Estimates from a network trained on simulations for real and hypothetical materials.

Calculations on Be3SSe2 in P61 with ML-r2SCAN+rVV10 yield a Young's modulus E of 146 GPa.